Estimated by a model fitted to DFT

{"formula": "ferroelectric orthorhombic hafnium dioxide", "case": "complex formed by Ni on the Hf site and Y on the Hf site", "xc": "ML-estimated HSE06", "binding energy (positive if they attract) (Ni_Hf(+1) + Y_Hf(+1) → Ni_Hf–Y_Hf(+2)) [eV]": 0.56}